# Output of a DFT surrogate for materials that may not exist (not first-principles results)

When cuspidine-type La₄O₃(GaO₃)₂ is calculated with ML-r²SCAN, the lattice vibrational free energy at 200 K is 41.1 meV atom⁻¹.
When Ba₂Ti₃O₈ (space group P2₁) is calculated with ML-r²SCAN, the lattice vibrational free energy at 200 K is 49.6 meV atom⁻¹.